LuSe2O5 [C2/c] by ML-HSE06 → estimated band gap 3.5 eV
C6H6BrV3O2 [Pc, No. 7] by ML-HSE06 → estimated band gap 2.1 eV
MgOsTe4 [Pna21, No. 33] by ML-HSE06 → estimated band gap 0.7 eV
CdHMgSb [P3m1, No. 156] by ML-HSE06 → estimated band gap 1.1 eV
K2YSe4 [P-1] by ML-DD-r²SCANH with spin-orbit coupling → estimated band gap 2.2 eV
Bi53Ti [F-43m, No. 216] by ML-HSE06 → estimated band gap 0.0 eV
Ba3Ir2O9 [P63/mmc, No. 194] by ML-HSE06 → estimated band gap 2.3 eV
Cs2SSe4Te [I-4, No. 82] by an ML model of an optimally tuned hybrid with spin-orbit coupling → estimated band gap 2.3 eV
Hf2Pd2InSb [I-42d] by ML-HSE06 → estimated band gap 0.5 eV
C17H13Cl2NO4 [P-1, No. 2] by ML-HSE06 → estimated band gap 3.3 eV
Ag8Al8Se15Te [C2, No. 5] by ML-G0W0 with spin-orbit coupling → estimated band gap 2.5 eV
Co4Hf4Sb3Te [P-43m, No. 215] by ML-HSE06 → estimated band gap 0.0 eV
Be2GeO4 [Pnma, No. 62] by ML-DD-r²SCANH → estimated band gap 8.2 eV
Er2HfS5 [Pnma, No. 62] by ML-HSE06 (remark: 4f levels left out) → estimated band gap 2.0 eV
Ga2P2O3Se3 [R3m] by ML-HSE06 → estimated band gap 2.3 eV
C10H18O4Ge2 [P-1, No. 2] by ML-HSE06 → estimated band gap 5.1 eV